Output of a DFT surrogate for possibly hypothetical materials:

formula, theory, remark, electron barrier [eV]
ML α-In₂Se₃ (tetrahedral In down) contacted by RuO₂(110), ML-r2SCAN+rVV10 with HSE06 band edges, this method failed a lab check, 0.96